At the ML-r2SCAN with HSE06 band edges level, MnSi in contact with GaAs (110) (remark: this method failed a lab check) shows an n-type SBH of 0.53 eV.
According to ML-r2SCAN+rVV10, a-N$_{64}$Al$_{36}$ (2.624 g/cc) (remark: a learned potential made the glass) has a Young's modulus of 270 GPa.
According to ML-r²SCAN, a Cu$_3$Mo electrode on a-Al$_2$O$_3$ (remark: a learned potential made the glass) has an unrelaxed W$_{ad}$ of 1.15 J m-2.
According to ML-r²SCAN, KZr$_3$Te$_2$N$_2$ (0001) (space group R$\bar{3}$m, rhombohedral) has a workfunction of 1.91 eV.